Formula  Symmetry  Case  Method  Result
O₄NiIr  F-43m, no. 216  -  ML-r²SCAN  interband ε2 (1.5 eV) 12.6
Ba3LaScS6  R-3c  at 300 K  ML-r²SCAN+rVV10  lattice thermal conductivity 2.07 W/(m K)